# Predictions of a model fitted to DFT for known or invented materials

β-Al1.25In0.5Ga0.25O3/β-In0.25Ga1.75O3 on β-Al0.25Ga1.75O3(010) by an ML model of a dielectric-dependent hybrid+SOC (remark: this method failed a lab check) -> valence band step from β-In$_{0.25}$Ga$_{1.75}$O$_3$ to β-Al$_{1.25}$In$_{0.5}$Ga$_{0.25}$O$_3$ -0.10 eV
LaAl$_{0.5}$Lu$_{0.5}$O$_3$/CaSnO$_3$ on Ba$_{0.5}$Pb$_{0.5}$HfO$_3$(001) by an ML model of a dielectric-dependent hybrid+SOC (remark: this method failed a lab check) -> valence band step from CaSnO$_3$ to LaAl$_{0.5}$Lu$_{0.5}$O$_3$ 0.91 eV
YInO$_3$/Ba$_{0.5}$Sr$_{0.5}$TiO$_3$ on LaScO$_3$(001) by an ML model of a dielectric-dependent hybrid+SOC (remark: this method failed a lab check) -> valence band step from Ba$_{0.5}$Sr$_{0.5}$TiO$_3$ to YInO$_3$ -0.27 eV
β-Al$_{0.25}$In$_{0.25}$Ga$_{1.5}$O$_3$/β-Al$_{1.25}$Ga$_{0.75}$O$_3$ on β-AlGaO$_3$(001) by an ML model of a dielectric-dependent hybrid+SOC (remark: this method failed a lab check) -> valence band step from β-Al$_{1.25}$Ga$_{0.75}$O$_3$ to β-Al$_{0.25}$In$_{0.25}$Ga$_{1.5}$O$_3$ 0.28 eV
KNbO$_3$/CaZr$_{0.75}$Ti$_{0.25}$O$_3$ on LaAl$_{0.25}$Sc$_{0.75}$O$_3$(001) by an ML model of a dielectric-dependent hybrid+SOC (remark: this method failed a lab check) -> valence band step from CaZr$_{0.75}$Ti$_{0.25}$O$_3$ to KNbO$_3$ 0.43 eV
Sr$_{0.5}$Pb$_{0.5}$SnO$_3$/KTaO$_3$ on LaScO$_3$(001) by an ML model of a dielectric-dependent hybrid+SOC (remark: this method failed a lab check) -> valence band step from KTaO$_3$ to Sr$_{0.5}$Pb$_{0.5}$SnO$_3$ 0.46 eV
β-Ga2O3/β-Al1.25In0.5Ga0.25O3 on β-Al1.25Ga0.75O3(010) by an ML model of a dielectric-dependent hybrid+SOC (remark: this method failed a lab check) -> valence band step from β-Al$_{1.25}$In$_{0.5}$Ga$_{0.25}$O$_3$ to β-Ga$_2$O$_3$ 0.08 eV
Sr$_{0.5}$Ca$_{0.5}$SnO$_3$/SrTiO$_3$ on SrTiO$_3$(001) by an ML model of a dielectric-dependent hybrid+SOC (remark: this method failed a lab check) -> valence band step from SrTiO$_3$ to Sr$_{0.5}$Ca$_{0.5}$SnO$_3$ -1.05 eV
Ba$_{0.5}$Sr$_{0.5}$Hf$_{0.25}$Sn$_{0.75}$O$_3$/Ba$_{0.5}$Pb$_{0.5}$SnO$_3$ on BaSn$_{0.75}$Ge$_{0.25}$O$_3$(001) by an ML model of a dielectric-dependent hybrid+SOC (remark: this method failed a lab check) -> valence band step from Ba$_{0.5}$Pb$_{0.5}$SnO$_3$ to Ba$_{0.5}$Sr$_{0.5}$Hf$_{0.25}$Sn$_{0.75}$O$_3$ -0.49 eV
SrHf$_{0.5}$Sn$_{0.5}$O$_3$/PbZrO$_3$ on BaSnO$_3$(001) by an ML model of a dielectric-dependent hybrid+SOC (remark: this method failed a lab check) -> valence band step from PbZrO$_3$ to SrHf$_{0.5}$Sn$_{0.5}$O$_3$ -1.35 eV
β-Al$_{0.5}$Ga$_{1.5}$O$_3$/β-Al$_{0.25}$In$_{0.25}$Ga$_{1.5}$O$_3$ on β-Al$_{0.25}$Ga$_{1.75}$O$_3$(010) by an ML model of a dielectric-dependent hybrid+SOC (remark: this method failed a lab check) -> valence band step from β-Al$_{0.25}$In$_{0.25}$Ga$_{1.5}$O$_3$ to β-Al$_{0.5}$Ga$_{1.5}$O$_3$ 0.04 eV
β-AlGaO$_3$/β-Al$_{0.5}$In$_{0.5}$GaO$_3$ on β-Al$_{1.25}$Ga$_{0.75}$O$_3$(010) by an ML model of a dielectric-dependent hybrid+SOC (remark: this method failed a lab check) -> valence band step from β-Al$_{0.5}$In$_{0.5}$GaO$_3$ to β-AlGaO$_3$ -0.32 eV
CaSnO$_3$/Sr$_{0.5}$Pb$_{0.5}$TiO$_3$ on SrTiO$_3$(001) by an ML model of a dielectric-dependent hybrid+SOC (remark: this method failed a lab check) -> valence band step from Sr$_{0.5}$Pb$_{0.5}$TiO$_3$ to CaSnO$_3$ -1.93 eV
BaTiO$_3$/LaScO$_3$ on Sr$_{0.5}$Pb$_{0.5}$TiO$_3$(001) by an ML model of a dielectric-dependent hybrid+SOC (remark: this method failed a lab check) -> valence band step from LaScO$_3$ to BaTiO$_3$ 0.23 eV
KTa$_{0.25}$Nb$_{0.75}$O$_3$/NaSbO$_3$ on SrTiO$_3$(001) by an ML model of a dielectric-dependent hybrid+SOC (remark: this method failed a lab check) -> valence band step from NaSbO$_3$ to KTa$_{0.25}$Nb$_{0.75}$O$_3$ 0.70 eV
β-Al$_{0.25}$In$_{0.5}$Ga$_{1.25}$O$_3$/β-Al$_{0.25}$Ga$_{1.75}$O$_3$ on β-Al$_{0.25}$In$_{0.5}$Ga$_{1.25}$O$_3$(010) by an ML model of a dielectric-dependent hybrid+SOC (remark: this method failed a lab check) -> valence band step from β-Al$_{0.25}$Ga$_{1.75}$O$_3$ to β-Al$_{0.25}$In$_{0.5}$Ga$_{1.25}$O$_3$ 0.03 eV
Sr0.5Pb0.5Zr0.25Ti0.75O3/CaSnO3 on Ba0.5Sr0.5ZrO3(001) by an ML model of a dielectric-dependent hybrid+SOC (remark: this method failed a lab check) -> valence band step from CaSnO$_3$ to Sr$_{0.5}$Pb$_{0.5}$Zr$_{0.25}$Ti$_{0.75}$O$_3$ 1.48 eV
La$_{0.5}$Y$_{0.5}$Al$_{0.75}$In$_{0.25}$O$_3$/SrSnO$_3$ on SrSnO$_3$(001) by an ML model of a dielectric-dependent hybrid+SOC (remark: this method failed a lab check) -> valence band step from SrSnO$_3$ to La$_{0.5}$Y$_{0.5}$Al$_{0.75}$In$_{0.25}$O$_3$ 0.50 eV
KNbO$_3$/LaGa$_{0.5}$Sc$_{0.5}$O$_3$ on KTaO$_3$(001) by an ML model of a dielectric-dependent hybrid+SOC (remark: this method failed a lab check) -> valence band step from LaGa$_{0.5}$Sc$_{0.5}$O$_3$ to KNbO$_3$ 0.11 eV
PbZr$_{0.5}$Hf$_{0.5}$O$_3$/Ba$_{0.5}$Ca$_{0.5}$Zr$_{0.25}$Hf$_{0.75}$O$_3$ on BaZrO$_3$(001) by an ML model of a dielectric-dependent hybrid+SOC (remark: this method failed a lab check) -> valence band step from Ba$_{0.5}$Ca$_{0.5}$Zr$_{0.25}$Hf$_{0.75}$O$_3$ to PbZr$_{0.5}$Hf$_{0.5}$O$_3$ 1.09 eV
PbSn$_{0.75}$Ti$_{0.25}$O$_3$/BiScO$_3$ on PrScO$_3$(001) by an ML model of a dielectric-dependent hybrid+SOC (remark: this method failed a lab check) -> valence band step from BiScO$_3$ to PbSn$_{0.75}$Ti$_{0.25}$O$_3$ -0.13 eV
KTa$_{0.25}$Nb$_{0.75}$O$_3$/NaTa$_{0.25}$Sb$_{0.75}$O$_3$ on NaTaO$_3$(001) by an ML model of a dielectric-dependent hybrid+SOC (remark: this method failed a lab check) -> valence band step from NaTa$_{0.25}$Sb$_{0.75}$O$_3$ to KTa$_{0.25}$Nb$_{0.75}$O$_3$ 0.69 eV
β-Al$_{0.25}$Ga$_{1.75}$O$_3$/β-Al$_{1.25}$In$_{0.25}$Ga$_{0.5}$O$_3$ on β-Al$_{0.25}$Ga$_{1.75}$O$_3$(001) by an ML model of a dielectric-dependent hybrid+SOC (remark: this method failed a lab check) -> valence band step from β-Al$_{1.25}$In$_{0.25}$Ga$_{0.5}$O$_3$ to β-Al$_{0.25}$Ga$_{1.75}$O$_3$ 0.21 eV
SrHfO3/PbZrO3 on NdScO3(001) by an ML model of a dielectric-dependent hybrid+SOC (remark: this method failed a lab check) -> valence band step from PbZrO$_3$ to SrHfO$_3$ -1.29 eV